Learned estimates of DFT results for real and hypothetical materials:

Calculations on melt-quenched amorphous (MgO)$_{0.851}$(P$_2$O$_5$)$_{0.075}$(B$_2$O$_3$)$_{0.075}$ with ML-r²SCAN+rVV10 (remark: a learned potential made the glass) yield a gravimetric density of 2.89 g cm⁻³.

Calculations on melt-quenched amorphous (SiO$_2$)$_{0.746}$(In$_2$O$_3$)$_{0.081}$(ZnO)$_{0.108}$(SrO)$_{0.065}$ with ML-r²SCAN+rVV10 (remark: a learned potential made the glass) yield a gravimetric density of 3.26 g cm⁻³.

Calculations on melt-quenched amorphous SiO$_2$–GeO$_2$–TeO$_2$ (87 mol% SiO$_2$, 10 mol% GeO$_2$, 3 mol% TeO$_2$) with ML-r²SCAN+rVV10 (remark: a learned potential made the glass) yield a gravimetric density of 2.46 g cm⁻³.

With ML-r2SCAN, we obtain for a-Cr$_{85}$Ga$_7$B$_8$ (at.%) (remark: a learned potential made the glass) a gravimetric density of 6.59 g cm⁻³.

With ML-r²SCAN+rVV10, we obtain for amorphous Hf61Si39 oxynitride with 55% N (remark: a learned potential made the glass) a gravimetric density of 7.50 g cm⁻³.

Calculations on melt-quenched amorphous (Ga$_2$O$_3$)$_{0.46}$(SiO$_2$)$_{0.54}$ with ML-r²SCAN+rVV10 (remark: a learned potential made the glass) yield a gravimetric density of 3.85 g cm⁻³.

With ML-r²SCAN+rVV10, we obtain for melt-quenched amorphous W$_{55}$Te$_{45}$ (at.%) (remark: a learned potential made the glass) a gravimetric density of 10.79 g cm⁻³.

Calculations on melt-quenched amorphous La$_2$O$_3$–ZrO$_2$ (66.7 mol% La$_2$O$_3$, 33.3 mol% ZrO$_2$) with ML-r²SCAN+rVV10 (remark: a learned potential made the glass) yield a gravimetric density of 6.09 g cm⁻³.

Calculations on a-Mo$_{87}$Zr$_{13}$ (at.%) with ML-r2SCAN (remark: a learned potential made the glass) yield a gravimetric density of 9.38 g cm⁻³.

With ML-r²SCAN+rVV10, we obtain for melt-quenched amorphous Zr$_{34}$As$_{32}$Te$_{34}$ (at.%) (remark: a learned potential made the glass) a gravimetric density of 5.68 g cm⁻³.

Calculations on amorphous Ge34Te21Se45 with ML-r²SCAN+rVV10 (remark: a learned potential made the glass) yield a gravimetric density of 4.65 g cm⁻³.

Calculations on melt-quenched amorphous Bi$_{0.7}$Ga$_{0.3}$ON$_{0.33}$ with ML-r²SCAN+rVV10 (remark: a learned potential made the glass) yield a gravimetric density of 7.49 g cm⁻³.

Calculations on melt-quenched amorphous Ge$_{58}$Sb$_{11}$S$_{31}$ (at.%) with ML-r²SCAN+rVV10 (remark: a learned potential made the glass) yield a gravimetric density of 4.47 g cm⁻³.

Calculations on melt-quenched amorphous Al$_{31}$Te$_{25}$Se$_6$S$_{38}$ (at.%) with ML-r²SCAN+rVV10 (remark: a learned potential made the glass) yield a gravimetric density of 3.69 g cm⁻³.

With ML-r²SCAN+rVV10, we obtain for amorphous B0.65Ca0.35O1.325 (remark: a learned potential made the glass) a gravimetric density of 2.58 g cm⁻³.

Calculations on melt-quenched amorphous (WO$_3$)$_{0.586}$(HfO$_2$)$_{0.366}$(Ta$_2$O$_5$)$_{0.047}$ with ML-r²SCAN+rVV10 (remark: a learned potential made the glass) yield a gravimetric density of 6.47 g cm⁻³.

With ML-r2SCAN, we obtain for amorphous Fe77P8W8Ta7 (remark: a learned potential made the glass) a gravimetric density of 9.61 g cm⁻³.

With ML-r²SCAN+rVV10, we obtain for amorphous B77Na23 oxide (remark: a learned potential made the glass) a gravimetric density of 2.12 g cm⁻³.

With ML-r²SCAN+rVV10, we obtain for melt-quenched amorphous (SiO$_2$)$_{0.81}$(Al$_2$O$_3$)$_{0.125}$(P$_2$O$_5$)$_{0.065}$ (remark: a learned potential made the glass) a gravimetric density of 2.30 g cm⁻³.

With ML-r2SCAN, we obtain for amorphous Fe80B13Ta7 (remark: a learned potential made the glass) a gravimetric density of 8.51 g cm⁻³.

With ML-r²SCAN+rVV10, we obtain for melt-quenched amorphous Ge$_{45}$As$_{17}$Se$_{27}$S$_{11}$ (at.%) (remark: a learned potential made the glass) a gravimetric density of 4.58 g cm⁻³.

With ML-r²SCAN+rVV10, we obtain for amorphous Ba32Ge33Al31Si4 oxide (remark: a learned potential made the glass) a gravimetric density of 4.25 g cm⁻³.

With ML-r²SCAN+rVV10, we obtain for melt-quenched amorphous In$_2$O$_3$–PbO (68.1 mol% In$_2$O$_3$, 31.9 mol% PbO) (remark: a learned potential made the glass) a gravimetric density of 7.16 g cm⁻³.

Calculations on amorphous Ta63Ti30Ni7 with ML-r2SCAN (remark: a learned potential made the glass) yield a gravimetric density of 12.63 g cm⁻³.